Estimated by a model fitted to DFT

Calculations on Pm-3m FeCo(110) on I4mm BaSrTi2O6(100) [perovskite (110)] with ML-r2SCAN+rVV10 (remark: this method failed a lab check: work of separation) yield a work of separation of 1.52 J/m².